Properties predicted by machine learning for materials that may not exist:

Q: What does ML-r2SCAN meta-GGA give for CsKCdH4 [Cmcm]?
A: The cohesive energy is 1.89 eV atom⁻¹.